Machine-learning estimates, not calculations

orthorhombic MoP₂ (021) on a tetragonal WSi₂ (001) substrate / ML-r2SCAN+rVV10 / work of separation: 2.6 J m-2
Fm-3m PtIn2(110) on I4/mcm Zr2Ni(110) / ML-r2SCAN+rVV10 / work of separation: 2.8 J m-2
monoclinic TaSe₃ (101̄) on a tetragonal HfO₂ (101) substrate / ML-r2SCAN+rVV10 (remark: this method failed a lab check: work of separation) / work of separation: 0.3 J m-2
A15 Cr₃Si (100) on a β-Mo₂N (101) substrate / ML-r2SCAN+rVV10 / work of separation: 5.5 J m-2
P63/mmc ScTe(10-10) on Pnma PdGe(101) / ML-r2SCAN+rVV10 / work of separation: 1 J m-2
WC-type ZrTe (112̄0) on an antifluorite Na₂O (111) substrate / ML-r2SCAN+rVV10 (remark: this method failed a lab check: work of separation) / work of separation: 1.3 J m-2
P-31c Ti3O(0001) on Fm-3m Co2MnSi(111) / ML-r2SCAN+rVV10 / work of separation: 4.9 J m-2
fcc Co (100) on an orthorhombic Rb₂ZnCl₄ (001) substrate / ML-r2SCAN+rVV10 (remark: this method failed a lab check: work of separation) / work of separation: 0.5 J m-2